{"formula": "orthorhombic PbZrO3 (011)/BaBi2 (101) (I4/mcm) heterojunction", "xc": "ML-r2SCAN+rVV10 with HSE06 band edges", "valence offset (film less substrate) [eV]": -2.5}
{"formula": "amorphous hafnium silicon oxynitride (Hf0.65Si0.35O1.217N0.522)", "xc": "ML-r²SCAN", "remark": "a learned potential made the glass", "static dielectric constant": 15}